Machine-learning estimates, not calculations

monoclinic zirconia, N$_{\mathrm{i}}$ migration, charge state +1 by ML-predicted HSE06 -> migration barrier 2.49 eV
zinc-blende boron nitride, Cr$_{\mathrm{i}}$ migration, charge state +2 by surrogate r2SCAN -> migration barrier 2.47 eV
bixbyite indium oxide, Br–C defect pair (Br$_{\mathrm{O}}$–C$_{\mathrm{O}}$) by ML-predicted HSE06 (remark: shallow levels aren't counted) -> (5+/3+) thermodynamic transition level above the valence band edge 1.84 eV
4H-SiC in P63mc, F on C's site next to In on Si's site by ML-predicted HSE06 (remark: shallow levels aren't counted) -> (2+/0) thermodynamic transition level below the conduction band edge 1.6 eV